Estimates for ideal, clean interfaces

Task: estimate the estimated r2SCAN+rVV10 result for P6/mmm ScB2(0001) on I41/a CaWO4(001) (remark: this method failed a lab check: work of separation).
Answer: work of separation 2 J/m²

Q: What does estimated r2SCAN+rVV10 give for Nb(110) on VN(001) (rock salt structure) (remark: this method has passed no lab check, and failed one on pairs that react)?
A: The work of separation is 3 J/m².

Task: estimate the estimated r2SCAN+rVV10 result for P63/mmc Mg(10-10) on P6/mmm VB2(10-11).
Answer: work of separation 2.2 J/m²

Q: What does estimated r2SCAN+rVV10 give for a Fm3̄m VN(100)/Fm3̄m ScSb(100) stack?
A: The work of separation is 1.2 J/m².

Q: What does estimated r2SCAN+rVV10 give for a P6₃/mmc TaS₂(0001)/I4̄2d CdSnAs₂(110) stack (remark: this method failed a lab check: work of separation)?
A: The work of separation is 0.4 J/m².

Task: estimate the estimated r2SCAN+rVV10 result for a P6₃/mmc Re(0001)/P3̄1m PbSb₂O₆(112̄0) stack (remark: this method failed a lab check: work of separation).
Answer: work of separation 2.8 J/m²

Task: estimate the estimated r2SCAN+rVV10 result for an Im3̄m Ta(111)/Pm3̄n Mo₃Ge(111) stack.
Answer: work of separation 5.2 J/m²

Q: What does estimated r2SCAN+rVV10 give for a Pm3̄m SmRh(111)/P6₃/mmc CuS(0001) stack?
A: The work of separation is 3.1 J/m².

Task: estimate the estimated r2SCAN+rVV10 result for Cmc21 Ag2GeS3(100) on I-42d CuAlS2(101).
Answer: work of separation 0.4 J/m²

Q: What does estimated r2SCAN+rVV10 give for a P4₂/ncm AuBr(001)/R3̄m NaTlO₂(101̄4) stack?
A: The work of separation is 0.2 J/m².

Q: What does estimated r2SCAN+rVV10 give for a Pnma LaGaO₃(001)/Pm3̄m PbTiO₃(110) stack?
A: The work of separation is 2.9 J/m².

Q: What does estimated r2SCAN+rVV10 give for an I4/m Zr₅Te₄(100)/P6/mmm VB₂(101̄1) stack?
A: The work of separation is 1.4 J/m².

Q: What does estimated r2SCAN+rVV10 give for I4/mcm TiSb2(101) on I41/amd WB(112)?
A: The work of separation is 2.4 J/m².

Q: What does estimated r2SCAN+rVV10 give for an Al(111)/N-terminated MoN(112̄0) stack (remark: this method has passed no lab check, and failed one on pairs that react)?
A: The work of separation is 2 J/m².

Task: estimate the estimated r2SCAN+rVV10 result for I4/mmm CaO2(001) on P63/mmc WS2(0001).
Answer: work of separation 0.4 J/m²

Task: estimate the estimated r2SCAN+rVV10 result for a Pm3̄m YbIn(100)/Pmn2₁ Cu₂HgSiS₄(010) stack (remark: this method failed a lab check: work of separation).
Answer: work of separation 1.7 J/m²